Machine-learning estimates, not calculations

| crystal | method | remark | work of separation [J/m²] |
|---|---|---|---|
| tetragonal SrO2(001)/mullite-type Bi2Al4O9(001) junction | estimated r2SCAN+rVV10 | - | 0.41 |
| trigonal Sb2Te(0001)/zinc-blende ZnTe(110) junction | estimated r2SCAN+rVV10 | this method failed a lab check: work of separation | 0.2 |